Surrogate-model predictions for real and hypothetical materials (not first-principles results)

Crystal & Space group & Functional & Plasma frequency [eV] \\
\hline
Ga2AlCo2 & #127 & ML-DFT-r2SCAN & 3.23 \\
In2CrNb2 & #12 & ML-DFT-r2SCAN & 2.39 \\